Estimated by a model fitted to DFT

compound	symmetry	case	theory	result
monoclinic ZrO2	P21/c	S on O's site next to Ti on Zr's site	estimated HSE06	Eb (EF at midgap, positive means attraction) 0.64 eV
HfO2	Pca21	Lu on Hf's site next to W on Hf's site	ML-estimated HSE06	Eb (neutral pair from neutral constituents, positive means attraction) 3.15 eV
silicon	-	Co interstitial next to the Cu interstitial (Co(i)–Cu(i))	ML-predicted HSE06	Eb (Co(i)^0 + Cu(i)^0 → (Co(i)–Cu(i))^0, positive means attraction) 0.64 eV